Rough figures, taken from calculations and perturbed at random.

The approximate r²SCAN+rVV10 with HSE06 band edges prediction for the conduction band offset of SnSe2 with respect to SnS of 1L-SnSe2/1L-SnS (remark: unreliable, as it has next to no gap) is -1.59 eV.
System: La on Zr's site next to N on O's site in HfZrO4 (Pc, an ordered alloy); functional: approximate HSE06; metastable E(-1/-2) - E_VBM: 2.0 eV.
Result for P_Si at the a-Ti0.50(Si,Ge)0.50/Si0.5Ge0.5 interface (wide sample 3, layer 5, site 3, nearest neighbors: 1 Ge, 3 Si), approximate HSE06 (Ansatz, unrelaxed) level, segregation energy E_seg from the bulk: -1.1 eV.
For a complex of phosphorus incorporated on the nitrogen sublattice and a missing nitrogen atom (P_N–v_N) in wurtzite GaN, the pair binding energy (positive = bound) for Fermi energy at the conduction band edge at the approximate HSE06 level of theory is 0.72 eV.
The approximate HSE06 data give the metastable E(0/-1) - E_VBM for a complex of beryllium incorporated on the gallium sublattice and zinc incorporated on the gallium sublattice (Be_Ga–Zn_Ga) in wurtzite GaN (P63mc) as about 0.75 eV.
In approximate r2SCAN, the energy required to form a vacancy associated with Re migration by the vacancy mechanism in Ir (Fm-3m, fcc, on Ir's site, paired with a vacancy of Ir) is about 1.63 eV.
In approximate r²SCAN+rVV10 with HSE06 band edges, the valence band offset of BaAgSb with respect to BN associated with hexagonal BN (0001) with a BaAgSb (0001) overlayer is 5.0 eV.
For reference, the approximate HSE06 pair binding energy (positive = bound) for neutral defects for Al on Si's site next to B on Si's site in 4H-SiC (P63mc) is about 0.05 eV.
In the approximate HSE06 description of a complex of silver incorporated on the cadmium sublattice and a missing tellurium atom (Ag_Cd–v_Te) in sphalerite-type CdTe, the pair binding energy (positive = bound) for neutral defects is about 1.8 eV.
Method: approximate r²SCAN+rVV10 with HSE06 band edges; property: conduction band offset of MoSeS with respect to Mo0.5W0.5S2; structure: 1L-MoSeS/1L-Mo0.5W0.5S2; value: -0.7 eV.
Modelling a carbon interstitial (C_i) in diamond cubic Si with approximate r2SCAN, one finds that the E(+1/0) - E_VBM is 0.00 eV.
The approximate HSE06 functional places the E_CBM - E(0/-1) for a missing nitrogen atom (v_N) in Si2N2O (Cmc21) (remark: v_N(0) can rearrange into a lower defect; v_N can rearrange into a lower defect) at 2.96 eV.
For an YAlO3 (001)/Dy2O3 (110) junction, the work of separation at the approximate r²SCAN+rVV10 level of theory is 2.42 J/m^2.
According to approximate HSE06, the metastable E_CBM - E(+1/0) for strontium incorporated on the zirconium sublattice (Sr_Zr) in monoclinic ZrO2 (remark: the host may rearrange around Sr_Zr(0)) equals about 4.93 eV.
The approximate r²SCAN+rVV10 with HSE06 band edges result for the valence band offset of WSe2 with respect to KLaS2 of KLaS2 (0001) with a WSe2 (0001) overlayer is -0.7 eV.
Note that the approximate HSE06 site energy inside Si0.5Ge0.5 with respect to that inside Ge for the Si0.5Ge0.5/Ge(001) heterojunction with an interfacial Ge or Si atom replaced by B (at a coverage of 1.55 × 10¹⁴ atoms cm⁻²) (remark: the alloy is an ordered stand-in) is about 0.14 eV.
Here the Schottky barrier to the valence band for a Ca2N contact to 1L-antimonene (remark: the sheet didn't stay whole; this method failed a lab check: a barrier's change between two contacts, against spectra) is given by approximate r²SCAN+rVV10 with HSE06 band edges as about 1.02 eV.
Based on approximate HSE06 + spin-orbit coupling, the conduction band offset of In0.1875Ga0.8125As0.5625P0.4375 with respect to GaAs for the junction between GaAs and In0.1875Ga0.8125As0.5625P0.4375, strained to GaAs (001) is estimated at about 0.1 eV.
